Within ML-r2SCAN, Sc2Mn5 (space group C2) is found to have a heat of formation of -0.1 eV per atom. a-Zr0.7Ti0.3O2/WSe2 monolayer was studied in ML-r2SCAN with hybrid band edges (remark: a learned potential made the glass; this method failed a lab check), where its electron injection barrier equals 0.5 eV. Within ML-r2SCAN+rVV10, HfSiO4(100) (I41/amd) on SnO2(101) (P42/mnm) (remark: this method failed a lab check) is found to have an interfacial work of separation of 1.9 J/m2. Within ML-r2SCAN with hybrid band edges, a-Al0.6Ca0.4O1.3/SiGe3 (remark: a learned potential made the glass; this method failed a lab check) is found to have an electron injection barrier of 2.5 eV. Within ML-r2SCAN+rVV10, Be(0001) deposited on TaN-terminated tungsten carbide-type TaN(10−11) (remark: this method failed a lab check) is found to have an interfacial work of separation of 2.9 J/m2. Within ML-r2SCAN, the (001) surface of HoPdSn (space group Pnma) is found to have a work function Φ of 3.8 eV. amorphous Te40Ge30Sb26Si4 was studied in ML-r2SCAN+D3 (remark: a learned potential made the glass), where its ΔE_form equals 0.1 eV per atom. Zr4Cu2S (space group C2/m) was studied in ML-PBEsol, where its resistivity ρ at 300 K equals 72 uOhm cm. Within ML-HSE06 + spin-orbit coupling, the junction between Al0.6875In0.3125As and InP0.0625As0.9375 on GaAs(001) (remark: this method failed a lab check) is found to have a conduction band step from the first layer to the second layer of -0.9 eV. Within ML-r2SCAN, the calcium erbium telluride CaErTe2 (space group R-3m) is found to have a plasma energy ħω_p (r2SCAN) of 4.1 eV. the francium protactinium phosphide FrPaP2 (space group R-3m) was studied in ML-HSE06 with spin-orbit coupling, where its predicted bandgap equals 1.7 eV. Within ML-r2SCAN, Br solute in Cu at 650 K is found to have an intergranular segregation free energy of -1.1 eV. Within ML-r2SCAN, quasi-harmonic to first order, the zinc chromium molybdenum nitride ZnCr2Mo4N6 (space group C2) is found to have a mean linear thermal expansion coefficient at 300 K from r2SCAN of 6 ppm/°C. amorphous La2O3-TeO2 (molar ratio 68.1:31.9) was studied in ML-r2SCAN (remark: a learned potential made the glass), where its static dielectric constant equals 23. K2AgMg4Tl4NOF24 (space group Pm) was studied in ML-GW (G0W0 from HSE06), where its predicted bandgap equals 4.7 eV. Within ML-r2SCAN, amorphous Ta65Cu20Pt9Ti6 (remark: a learned potential made the glass) is found to have a per-atom formation energy of 0.0 eV per atom.